Formula	Symmetry	Case	Method	Remark	Result
Pd3NpAu4	Pm-3n	(211) surface	ML-RPBE	-	oxygen adsorption energy calculated with the RPBE functional -0.2 eV
V (100) on an Ag<sub>2</sub>ZnSnS<sub>4</sub> (001) substrate	-	-	ML-r2SCAN+rVV10 with HSE06 band edges	this method failed a lab check	E<sub>c</sub> − E<sub>F</sub> at the interface 0.4 eV
NiGaAlO<sub>4</sub>	P4<sub>1</sub>22, tetragonal	-	ML-HSE06	-	high-frequency relative permittivity 3.6
Cd2Sn3Se5S3	P213	-	ML-HSE06	-	estimated E<sub>gap</sub> 1.3 eV
CaMg<sub>2</sub>(SO<sub>4</sub>)<sub>3</sub>	P6<sub>3</sub>/m, hexagonal	absolute temperature 300 K	ML-r2SCAN	-	phonon thermal conductivity of the isotopically pure crystal 2.1 W/m-K
Ra<sub>7</sub>ZnFe<sub>8</sub>As<sub>16</sub>O<sub>44</sub>	Pm, monoclinic	-	ML-r2SCAN+U	-	modulus of rigidity (G) 30 GPa
crystalline Hf3VN4 on amorphous HfO2 with 4.5 O/nm² between them	-	-	ML-r2SCAN	a learned potential made the glass	unrelaxed work of separation 5.2 J m-2
Al<sub>0.3125</sub>Ga<sub>0.6875</sub>As<sub>0.875</sub>Sb<sub>0.125</sub>–Zn<sub>0.375</sub>Cd<sub>0.125</sub>Mg<sub>0.5</sub>S heterointerface, pseudomorphic on GaAs(001)	-	-	ML-HSE06 with spin–orbit coupling	this method failed a lab check	valence-band offset (Al<sub>0.3125</sub>Ga<sub>0.6875</sub>As<sub>0.875</sub>Sb<sub>0.125</sub> minus Zn<sub>0.375</sub>Cd<sub>0.125</sub>Mg<sub>0.5</sub>S) 2.1 eV
amorphous Sr43Si31Al26 oxide	-	-	an ML model of a learned potential	-	density (d) 3.5 g/cm^3
Rb<sub>2</sub>LiTlF<sub>6</sub>	Fm-3m, cubic	-	ML-r2SCAN	-	modulus of rigidity (G) 21 GPa
Zr<sub>3</sub>Fe<sub>2</sub>Ge<sub>4</sub>(131) surface	C2/m, monoclinic	-	ML-r2SCAN+rVV10	-	surface energy σ 1.6 J m-2
V	Im-3m, cubic	Sn at infinite dilution	ML-r2SCAN	-	impurity solution energy relative to its pure element -0.5 eV
monolayer HfSe2 on Au(110)	-	-	ML-r2SCAN+rVV10 with HSE06 band edges	this method failed a lab check	E<sub>c</sub> − E<sub>F</sub> at the interface 0.2 eV
amorphous Ge62Te19Se19	-	-	ML-r2SCAN+rVV10	a learned potential made the glass	mass per unit volume 5.2 g/cm^3
Xe (111)/HgCdO<sub>2</sub> (11-1) heterojunction, coincidence cell 2	-	-	ML-r2SCAN+rVV10 with HSE06 band edges	-	valence-band offset (Xe minus HgCdO<sub>2</sub>) -2.2 eV
a-Dy<sub>0.8</sub>B<sub>0.2</sub>O<sub>0.6</sub>N<sub>0.6</sub> deposited on GaN	-	-	ML-r2SCAN with hybrid band edges	a learned potential made the glass; this method failed a lab check; 4f levels left out	conduction-edge offset (Dy<sub>0.8</sub>B<sub>0.2</sub>O<sub>0.6</sub>N<sub>0.6</sub> minus GaN) 0.9 eV
Ti<sub>3</sub>NiN	Cmcm, orthorhombic	-	ML-HSE06	-	estimated E<sub>gap</sub> 0.0 eV
InAs (110)/InSe (0001) (P6<sub>3</sub>/mmc) heterojunction	-	-	ML-r2SCAN+rVV10 with HSE06 band edges	-	valence-band offset (InAs minus InSe) 0.7 eV
Zr<sub>4</sub>BeSiB<sub>6</sub>(10-11) surface	P-6, hexagonal	-	an ML model of the study of adsorption in HSE06 (starting from r2SCAN's structures)	-	CH<sub>3</sub> adsorption energy (HSE06) -0.4 eV
V2O5	Pmmn	Si on V's site	ML-HSE06	further charges may be stable	(0/-1) acceptor level above the valence band 2.0 eV
orthorhombic AlO2H(100)/cubic Tl2PtCl6(100) interface	-	-	ML-r2SCAN+rVV10	this method failed a lab check	ideal work of separation (W<sub>sep</sub>) 0.3 J m-2
CuAu (101)/Pt<sub>2</sub>Si (100)	-	-	ML-r2SCAN+rVV10	this method failed a lab check	separation work 2.7 J m-2
Pt (111)/monolayer MoSe<sub>2</sub> contact	-	-	ML-r2SCAN+rVV10 with HSE06 band edges	this method failed a lab check	E<sub>c</sub> − E<sub>F</sub> at the interface 1.0 eV
Cu (111)/TiSi (210)	-	-	ML-r2SCAN+rVV10	this method failed a lab check	separation work 3.0 J m-2